According to ML-r2SCAN meta-GGA, monoclinic In3MgSr2 (Cm, No. 8) has a σ_abs/V for a small spherical nanoparticle in water at λ = 400–700 nm of 14.0 μm²/μm³.
According to ML-r2SCAN meta-GGA, Pd4RhAl5 (P4/mmm) has an ε″(633 nm) of 4.3.
At the ML-r2SCAN meta-GGA level, VFe3As8Rh20 (I4/mmm) shows a highest spin moment in any atom-centred sphere of 3.44 μ_B.
At the ML-r2SCAN meta-GGA level, monoclinic Na3B6O10Cl (Cm, No. 8) shows a vib. free energy (100 K) of 108.9 meV per atom.
According to ML-r2SCAN meta-GGA, Ba2Y13Mg10Cu6 (P4/mmm) has a cohesive energy per atom of 3.28 eV/atom.
At the ML-r2SCAN+rVV10 level, amorphous C45Al35N20 (ρ = 3.194 g/cm³) (remark: a learned potential made the glass) shows a mean bond length ⟨d⟩ of 1.716 Å.
According to ML-r2SCAN+rVV10, Cs2PdF2Br4 (I4/mmm) (at 300 K) has a median group speed of heat-conducting phonon modes of 1.39 km/s.
According to ML-DD-r2SCANH, cubic digallium trisulfide (I2_13, No. 199) has a minimum direct energy gap less the fundamental gap with the dielectric-dependent hybrid DD-r²SCANH of 0.020 eV.
At the ML-r2SCAN+U shifted to the HSE06 gap level, TiMoF8 (P-43m) shows a direct absorption onset at α = 10 μm⁻¹ of 4.27 eV.
According to ML-r2SCAN+rVV10, orthorhombic Sr3TeS2 (Immm, No. 71) has an atomization energy per atom with SOC of 4.65 eV/atom.
At the ML-r2SCAN meta-GGA level, orthorhombic Hf3Li4Si4 (Immm, No. 71) shows a net spin moment of 0.000 μB per atom.
At the ML-r2SCAN meta-GGA level, cubic V4AuPtLa2 (Fd-3m, No. 227) shows a transverse acoustic velocity of 1.95 km/s.
According to ML-r2SCAN+U, CrVO4-type iron orthovanadate has a largest phonon band gap of 138 cm-1.
According to ML-DD-RSH-CAM, Li on Be's site in Zn3BeTe4 (I-42m) (remark: further charges may be stable) has an E_CBM - E(0/1-) of 2.84 eV.
According to ML-r2SCAN+rVV10, tetragonal Mg2Cs3Br7 (I4/mmm, No. 139) has a m_e* along c of 0.51 m0.
According to ML-r2SCAN meta-GGA, the (011) surface of NaReO4 (Pnma) has a predicted surface gap of 4.51 eV.